Estimated by a model fitted to DFT

Q: What does ML-hybrid DFT (HSE06) give for a Li–In defect pair (LiAl–InAl) in α-Al<sub>2</sub>O<sub>3</sub> (space group R-3c, No. 167) (remark: shallow levels aren't counted)?
A: The (+2/+1) level relative to the valence band maximum is 0.14 eV.

Q: What does ML-hybrid DFT (HSE06) give for a Cr–C defect pair (Cr<sub>i</sub>–C<sub>O</sub>) in hexagonal La<sub>2</sub>O<sub>3</sub> (space group P-3m1, No. 164)?
A: The association energy ((C<sub>O</sub>-Cr<sub>i</sub>)<sup>+7</sup> from C<sub>O</sub><sup>+6</sup> + Cr<sub>i</sub><sup>+1</sup>, positive means attraction) is -0.29 eV.

Q: What does ML-estimated hybrid DFT (HSE06) give for migration of the Mo<sub>Ti</sub>–V<sub>Ti</sub> pair in anatase TiO<sub>2</sub> (space group I4<sub>1</sub>/amd, No. 141) (q=-2)?
A: The migration barrier is 2.74 eV.

Q: What does surrogate hybrid DFT (HSE06) give for a P–Ni defect pair (PO–NiBe) in wurtzite BeO?
A: The association energy ((Ni<sub>Be</sub>-P<sub>O</sub>)<sup>+1</sup> from Ni<sub>Be</sub><sup>0</sup> + P<sub>O</sub><sup>+1</sup>, positive means attraction) is 1.61 eV.

Q: What does surrogate hybrid DFT (HSE06) give for a Na–Ga defect pair (Na<sub>i</sub>–Ga<sub>i</sub>) in β-Ga<sub>2</sub>O<sub>3</sub>?
A: The association energy (Fermi level at the host's own trapped hole's level, positive means attraction) is -0.87 eV.

Task: estimate the estimated hybrid DFT (HSE06) result for I on O's site next to Mg on Hf's site in monoclinic HfO2 (space group P21/c).
Answer: association energy (E<sub>F</sub> at the CBM, positive means attraction) 0.8 eV

Q: What does ML-predicted hybrid DFT (HSE06) give for a Be–Sn defect pair (Be<sub>i</sub>–Sn<sub>Ge</sub>) in rutile GeO<sub>2</sub>?
A: The association energy (neutral defects, positive means attraction) is 0.05 eV.

Q: What does surrogate hybrid DFT (HSE06) give for a Fe–Be defect pair (FeGa–BeGa) in ZB GaAs (remark: shallow levels aren't counted)?
A: The (−1/−2) level relative to the valence band maximum is 0.8 eV.

Task: estimate the ML-hybrid DFT (HSE06) result for W on B's site next to interstitial K in cubic BAs (space group F-43m).
Answer: association energy (E<sub>F</sub> at midgap, positive means attraction) 0.03 eV

Q: What does ML-hybrid DFT (HSE06) give for an O–Mn defect pair (O<sub>i</sub>–Mn<sub>i</sub>) in ordered Hf<sub>0.5</sub>Zr<sub>0.5</sub>O<sub>2</sub> (space group Pc, No. 7) (modeled as an ordered alloy) (remark: shallow levels aren't counted)?
A: The (−2/−3) level relative to the valence band maximum is 4.69 eV.

Q: What does estimated DFT (r2SCAN) give for La migration by the interstitial mechanism in YF3 (space group Pnma) (orthorhombic, charge +3)?
A: The migration barrier is 1.96 eV.

Q: What does ML-predicted hybrid DFT (HSE06) give for a F–Ta defect pair (F<sub>i</sub>–Ta<sub>Sn</sub>) in α-SnO (space group P4/nmm, No. 129)?
A: The association energy ((Ta<sub>Sn</sub>-F<sub>i</sub>)<sup>0</sup> from Ta<sub>Sn</sub><sup>+1</sup> + F<sub>i</sub><sup>-1</sup>, positive means attraction) is 0.51 eV.

Task: estimate the estimated DFT (r2SCAN) result for migration of the Nb<sub>Ge</sub>–V<sub>Ge</sub> pair in diamond-cubic Ge (space group Fd-3m, No. 227) (q=+2).
Answer: migration barrier 1.51 eV

Task: estimate the ML-predicted hybrid DFT (HSE06) result for a vacancy–Sc defect pair (VW–ScW) in 2H-WS<sub>2</sub>.
Answer: association energy ((Sc<sub>W</sub>-V<sub>W</sub>)<sup>-2</sup> from Sc<sub>W</sub><sup>-1</sup> + V<sub>W</sub><sup>-1</sup>, positive means attraction) 0.74 eV

Q: What does surrogate DFT (r2SCAN) give for migration of the Cl<sub>O</sub>–V<sub>O</sub> pair in rock-salt MgO (space group Fm-3m, No. 225) (q=+3)?
A: The migration barrier is 2.19 eV.

Task: estimate the ML-predicted DFT (r2SCAN) result for migration of the F<sub>Se</sub>–V<sub>Se</sub> pair in zinc-blende ZnSe (space group F-43m, No. 216) (q=+1).
Answer: migration barrier 2.2 eV

Task: estimate the estimated hybrid DFT (HSE06) result for a S–Ag defect pair (SO–AgZn) in ZnGaInO<sub>4</sub> (space group P2/m, No. 10) (modeled as an ordered alloy) (remark: shallow levels aren't counted).
Answer: (+3/+1) level relative to the valence band maximum 1.09 eV

Task: estimate the ML-predicted hybrid DFT (HSE06) result for Fe on Si's site next to Mg on Si's site in α-quartz SiO2 (space group P3221) (remark: shallow levels aren't counted).
Answer: (−1/−2) level relative to the valence band maximum 3.51 eV

Task: estimate the ML-hybrid DFT (HSE06) result for migration of the Bi interstitial in bixbyite In<sub>2</sub>O<sub>3</sub> (space group Ia-3, No. 206) (q=+5).
Answer: migration barrier 1.85 eV

Q: What does surrogate hybrid DFT (HSE06) give for migration of the Sc interstitial in 4H-SiC (space group P6<sub>3</sub>mc, No. 186) (q=+3)?
A: The migration barrier is 2.37 eV.

Task: estimate the ML-predicted hybrid DFT (HSE06) result for a Ta–As defect pair (TaGa–AsN) in wurtzite GaN (remark: shallow levels aren't counted).
Answer: (+1/0) level relative to the valence band maximum 2.82 eV

Q: What does surrogate DFT (r2SCAN) give for I migration by the interstitial mechanism in BN (space group F-43m) (zinc-blende, charge -1)?
A: The migration barrier is 2.63 eV.

Task: estimate the ML-estimated hybrid DFT (HSE06) result for a H–Sn defect pair (H<sub>i</sub>–Sn<sub>Zn</sub>) in zinc-blende ZnTe (remark: shallow levels aren't counted).
Answer: (+3/+1) level relative to the valence band maximum 0.19 eV

Task: estimate the ML-estimated DFT (r2SCAN) result for migration of the Ar interstitial in bixbyite Y<sub>2</sub>O<sub>3</sub> (space group Ia-3, No. 206) (q=0).
Answer: migration barrier 1.31 eV

Task: estimate the ML-DFT (r2SCAN) result for migration of the Ni interstitial in bulk 2H-MoS<sub>2</sub> (space group P6<sub>3</sub>/mmc, No. 194) (q=+1).
Answer: migration barrier 0.75 eV

Q: What does ML-predicted DFT (r2SCAN) give for migration of the Be<sub>Si</sub>–V<sub>Si</sub> pair in diamond-cubic Si (space group Fd-3m, No. 227) (q=+2)?
A: The migration barrier is 1.53 eV.

Q: What does ML-estimated hybrid DFT (HSE06) give for a vacancy–Ge defect pair (VO–GeCu) in Cu<sub>2</sub>O (space group Pn-3m, No. 224) (remark: shallow levels aren't counted)?
A: The (+1/0) level relative to the valence band maximum is 1.38 eV.

Q: What does ML-predicted hybrid DFT (HSE06) give for interstitial Co complexed with a substitutional vanadium impurity at the Ge site in zinc-blende Si<sub>0.5</sub>Ge<sub>0.5</sub> (modeled as an ordered alloy)?
A: The association energy ((vanadium<sub>Ge</sub>-Co<sub>i</sub>)<sup>+2</sup> from vanadium<sub>Ge</sub><sup>+1</sup> + Co<sub>i</sub><sup>+1</sup>, positive means attraction) is 0.03 eV.

Q: What does surrogate DFT (r2SCAN) give for migration of the Pd interstitial in zinc-blende GaP (space group F-43m, No. 216) (q=+2)?
A: The migration barrier is 0.78 eV.

Q: What does ML-estimated hybrid DFT (HSE06) give for a Cu–C defect pair (Cu<sub>i</sub>–C<sub>O</sub>) in ZrSiO<sub>4</sub> (space group I4<sub>1</sub>/amd, No. 141)?
A: The association energy (neutral defects, positive means attraction) is 4.04 eV.

Task: estimate the ML-predicted DFT (r2SCAN) result for migration of the F<sub>Ta</sub>–V<sub>Ta</sub> pair in WC-type TaN (space group P-6m2, No. 187).
Answer: migration barrier 3.97 eV

Task: estimate the ML-predicted hybrid DFT (HSE06) result for a Ca–Be defect pair (CaSi–BeSi) in β-Si<sub>3</sub>N<sub>4</sub> (space group P6<sub>3</sub>/m, No. 176) (remark: shallow levels aren't counted).
Answer: (−1/−2) level's depth below the conduction band minimum 3.9 eV